Surrogate-model predictions

With estimated HSE06, we obtain for Lu on Si's site next to S on O's site in alpha-quartz SiO2 [P3221] a complex binding energy (neutral defects, > 0 is attractive) of 1.98 eV.
With surrogate r²SCAN, we obtain for vacancy-assisted diffusion of substitutional sulfur on aluminum sites in aluminum a migration barrier of 1.02 eV.